Estimates for ideal, clean interfaces

Compound & Theory & Remark & Work of separation per unit area [J/m²] \\
\hline
MgAu(110) (Pm-3m)/ZrSe3(001) (P2_1/m) stack & surrogate r²SCAN+rVV10 & this method failed a lab check: work of separation & 0.97 \\
R-3m Bi(0001) on C2/m Ni3Sn4(001) & surrogate r²SCAN+rVV10 & - & 0.85 \\
Ti2InN(0001) (P6_3/mmc)/Ba2PCl(0001) (R-3m) stack & surrogate r²SCAN+rVV10 & this method failed a lab check: work of separation & 1.02 \\
I4/mcm Hf2Si(211) on Fm-3m VH2(110) & surrogate r²SCAN+rVV10 & - & 3.3 \\